Properties predicted by machine learning for real and hypothetical materials

Calculations on SrTiO3 (110) [Pm-3m] on top of Sr3Ti2O7 (001) [I4/mmm] with ML-r2SCAN+rVV10 with HSE06 band edges yield a valence offset (film less substrate) of -1.08 eV.

With ML-r2SCAN+rVV10, we obtain for Rb2(SeH)I (space group P2_1/m) a mean electron mass of 0.37 m_e.

With ML-DFT (r2SCAN), we obtain for Ta4V8Si9Mo3 (space group P4/mmm) an estimated band gap of 0.00 eV.

Calculations on Cu(001) on CaSnO3(001) (orthorhombic perovskite structure) with ML-r2SCAN+rVV10 (remark: this method failed a lab check) yield a work of separation of 1.57 J/m².

Calculations on a cadmium antisite on the silver site in AgCd2GaS4 (space group Pmn2_1) with ML-r2SCAN with HSE06 band edges (remark: further charges may be stable) yield a transition level above valence band (+1/0) of 2.21 eV.

Calculations on the interface of Ca0.5Pb0.5Zr0.25Ti0.75O3 with SrHfO3, (001) orientation, at the in-plane lattice constant of BiInO3 with an ML model of a dielectric-dependent hybrid with spin–orbit coupling (remark: this method failed a lab check) yield an electron barrier from the first layer into the second of 2.29 eV.

With ML-r2SCAN+rVV10, we obtain for monolayer WSi2N4 on Pb(110) a unrelaxed work of separation of 0.29 J/m².

Calculations on a (8 0 -1)-oriented surface of Mg5Ta (space group C2/m) with ML-DFT (r2SCAN) yield a work function of 3.71 eV.